In place of calculations or measurements, all entries below give a machine-learned model's estimate of what the named method would yield. Some random noise has been added.

Using surrogate DFT-r2SCAN, we find that the interfacial work of separation (both surfaces relaxed, impurity retained by the one that binds it more strongly) for TiN(001) on rutile-type TiO2(100) with 3.7 atoms of C per square nanometre trapped beneath the film (remark: not checked against measurements) is 1.11 J/m^2.
Applied to a layer of Tl(0001) on a substrate of Ti2N(110) with 1.20 ML of N sandwiched between them (remark: this method has passed no lab check, and failed one on pairs that react), surrogate r2SCAN+rVV10 gives the relaxed work of separation (impurity left on the energetically preferred surface) as 0.6 J/m^2.
The relaxed separation work (lower of the values for leaving the impurity on the film or on the substrate) for Rh(111) on LiF(001) with C at 8.1 atoms per nm² where the two meet (remark: not checked against measurements), according to surrogate DFT-r2SCAN, is about 0.09 J/m^2.
Surrogate r2SCAN+rVV10 | the Rh(111)-on-MoN(10-11) interface carrying 8.5e14 atoms/cm² of S (remark: this method has passed no lab check, and failed one on pairs that react) | work of separation (relaxed, with the impurity staying on whichever surface gives the lower energy) | 2.09 J/m^2
Entry for Cr(110) on ZnO(10-10) with a sheet density of 8.0e14 Mg atoms per cm² between them (remark: this method failed a lab check: a work of adhesion's change between two substrates): surrogate r2SCAN+rVV10 relaxed interfacial work of separation = 2.24 J/m^2.
[surrogate r2SCAN+rVV10] The work of adhesion (energy per area to part the interface into relaxed surfaces, leaving the impurity where the energy is lower) for the Os(0001)/C54-type TiSi2(010) interface after the addition of 11.1 atoms/nm² of C (remark: this method has passed no lab check, and failed one on pairs that react) is about 3.4 J/m^2.
[surrogate DFT-r2SCAN] The interfacial work of separation (both surfaces relaxed, impurity retained by the one that binds it more strongly) for the Rh(111)/TiSi(110) stack with an amount of F equivalent to 0.59 ML between the layers (remark: not checked against measurements) is 2.2 J/m^2.
As for the Pt3Sn(111)/MgF2(101) stack with F at a coverage of 0.38 ML between the layers (remark: this method failed a lab check: a work of adhesion's change between two substrates), the film-substrate work of separation (including relaxation, with the impurity remaining on the surface where it is more stable) with surrogate r2SCAN+rVV10 comes out at 1.22 J/m^2.
For reference, the surrogate DFT-r2SCAN interfacial work of separation (both surfaces relaxed, impurity retained by the one that binds it more strongly) for an overlayer of Cu(001) on HfSiO4(101) with a sheet density of 1.1e15 F atoms per cm² at the buried interface (remark: not checked against measurements) is about 1.19 J/m^2.
Density functional theory with surrogate DFT-r2SCAN puts the relaxed interfacial work of separation for the Co(0001)/LiF(001) boundary decorated with 3/4 ML of S (remark: not checked against measurements) at 0.03 J/m^2.
In the case of Sn(100) bonded to MoSi-ended Mo3Si(001) with 2/3 ML of N in between (remark: not checked against measurements), the relaxed separation work from surrogate DFT-r2SCAN is about 0.52 J/m^2.
For a layer of NiAl(110) on a substrate of MgF2(100) with 1.0e15 Mg atoms per square centimetre sandwiched between them (remark: not checked against measurements), we find the surrogate DFT-r2SCAN relaxed work of adhesion to be about 0.31 J/m^2.
For reference, the surrogate DFT-r2SCAN separation energy per unit area (after relaxation, impurity kept on the side that minimizes the energy) for B-ended TaB2(0001) coated with Ag(111), with O at 2/3 monolayer coverage at the boundary (remark: not checked against measurements) is about 0.8 J/m^2.
We consider the TiN(001)/ThO2(110) interface after the addition of N impurities at 9.8e14 cm⁻² (remark: not checked against measurements), for which the surrogate DFT-r2SCAN relaxed work of separation (cost per unit area of detaching the film, with the impurity on the more favourable face) is 0.27 J/m^2.
In the case of the Au(111)/BeO(11-20) interface with S at a coverage of 1/4 ML (remark: this method failed a lab check: a work of adhesion's change between two substrates), the relaxed film-substrate work of separation from surrogate r2SCAN+rVV10 is about 0.48 J/m^2.
